crystal  space group  case  method  result
boron (B)  Fd-3m, no. 227  (100) facet  ML-RPBE  RPBE-calculated adsorption energy E_ads for CO -1.47 eV
Ti2Ag5(110) surface  I4/mmm, no. 139  -  ML-RPBE  DFT-RPBE adsorption energy E_ads of O -1.78 eV
SnIr2O7(0001) surface  P-3m1, no. 164  -  ML-RPBE  DFT-RPBE adsorption energy E_ads of N 2.31 eV
NaBaRbSiO4(001) surface  P21212, no. 18  -  an ML model of the study of adsorption in HSE06 (starting from r2SCAN's structures)  E_ads of CO (HSE06) -0.55 eV
HfPd2Zn(110) surface  Fm-3m, no. 225  -  ML-RPBE  DFT-RPBE adsorption energy E_ads of H -0.36 eV
Ca2Mg5Ta6CuIr9(001) surface  P1, no. 1  -  ML-RPBE  DFT-RPBE adsorption energy E_ads of H -0.57 eV
GePd4Al3(01-18) surface  R-3m, no. 166  -  ML-RPBE  RPBE-calculated adsorption energy E_ads for HCOO -1.41 eV
ZnGa2Se4  Pmn21  (010) surface  ML-RPBE  DFT-RPBE adsorption energy E_ads of Cl 0.34 eV
SrLa4Pd4  I4/m  (110) surface  ML-RPBE  RPBE-calculated adsorption energy E_ads for CH3 0.52 eV
CaCuIn2  Cmcm  (010) surface  ML-RPBE  DFT-RPBE adsorption energy E_ads of N 0.26 eV
Ag2ZnSiSeS3(010) surface  Cm, no. 8  -  ML-r2SCAN  ΔE_ads(CH3) at the r²SCAN level 1.14 eV
ScTaI(001) surface  Pmmn, no. 59  -  an ML model of the study of adsorption in HSE06+D4 (starting from r2SCAN's structures)  sulfur adsorption energy E_ads at the HSE06-D4 level -0.32 eV
TiNi3(111) surface  Pm-3m, no. 221  -  ML-r2SCAN  r²SCAN ΔE_ads(F) -1.61 eV
Y3Cu2Ga9(010) surface  Imm2, no. 44  -  ML-r2SCAN  r²SCAN ΔE_ads(N) -0.69 eV
Sr2MgTeO6  Fm-3m  (111) surface  an ML model of the study of adsorption in HSE06 (starting from r2SCAN's structures)  E_ads of CO (HSE06) -0.67 eV
TiFe6Ge6(0001) surface  P6/mmm, no. 191  -  ML-r2SCAN  r²SCAN ΔE_ads(Cl) -0.91 eV